* Te4RuPt3Se4 (P-1): ML-DD-r²SCANH with spin-orbit coupling estimated energy gap 0.36 eV
* HoAgGe (Pnma), (102) surface: ML-DFT-r2SCAN surface energy σ 1.30 J m-2
* LaIn4CuSr2 (P-3m1): ML-DFT-r2SCAN shear modulus G 25.2 GPa
* Fd-3m YPt2(111) on P63/mmc MoS2(0001): ML-r²SCAN+rVV10 (remark: this method failed a lab check) work of interfacial separation 1.49 J m-2
* Ca2ZrTiO6 (P21/m), point defect V_O^{0}, in the oxygen-rich limit: ML-DFT-r2SCAN defect formation energy 6.06 eV
* SrMgGa2O5 (P21/c), Ga vacancy: ML-r²SCAN with HSE06 band edges (remark: further charges may be stable) (0/+) donor level above the valence band 1.54 eV
* I4/mcm Fe2B(001) on P63mc BeO(10-10): ML-r²SCAN+rVV10 with HSE06 band edges (remark: this method failed a lab check) Schottky barrier to the conduction band 5.08 eV
* SrSe(100) deposited on Ca4Bi2O(001): ML-r²SCAN+rVV10 with HSE06 band edges valence band offset (SrSe relative to Ca4Bi2O) -2.19 eV
* LiMnGeO4(011) slab (Imma): ML-r²SCAN+U surface energy σ 1.07 J m-2
* CdSnSbP (Cc), Al on Sn's site: ML-r²SCAN+rVV10 with HSE06 band edges (remark: further charges may be stable) (−/0) acceptor level above the valence band 0.01 eV
* Zr2VZn (P4/mmm): ML-DFT-r2SCAN bulk elastic modulus 101 GPa
* RbAgF3 (Pnma): ML-DFT-r2SCAN ΔHf -2.04 eV atom⁻¹
* TlBrSeF (P4/nmm): ML-DFT-r2SCAN bulk elastic modulus 20.6 GPa
* amorphous Na28Nb63S9: ML-r²SCAN with HSE06's shift (remark: a learned potential made the glass; this method failed a lab check) estimated Tauc-plot optical bandgap 2.25 eV
* Hf2WO4(PO4)2 (Pbcn), neutral P vacancy, P-rich: ML-DFT-r2SCAN defect formation energy 13.00 eV
* La in contact with AlSb(110): ML-DFT-r2SCAN interface energy -2.60 J m-2
* KIn3As2Se2 (I-4m2): ML-r²SCAN+rVV10 (remark: without LO-TO splitting) highest phonon wavenumber at q = 0 (without LO–TO splitting) 233 cm-1
* TiH2 in contact with BP(001): ML-DFT-r2SCAN interface energy 1.14 J m-2
* Pt2TiGa(20-21) slab (P63/mmc): ML-DFT-r2SCAN work function Φ 4.39 eV
* Ta5Nb6Cr3Pd2W (P1): ML-DFT-r2SCAN ΔHf -0.03 eV atom⁻¹
* Hf3Y on amorphous ZrO2 with 2 O/nm² between them: ML-DFT-r2SCAN (remark: a learned potential made the glass) work of adhesion Wad for rigid separation 4.43 J m-2
* Ce3GaBr3 (P31m): ML-r²SCAN+rVV10 estimated energy gap 0.00 eV
* Ca5Au2 in contact with GaN(000-1): ML-DFT-r2SCAN interface energy 0.80 J m-2
* NaAcSiSe4 (P21/m), point defect V_Se^{0}, in the selenium-rich limit: ML-HSE06+D3 defect formation energy 2.42 eV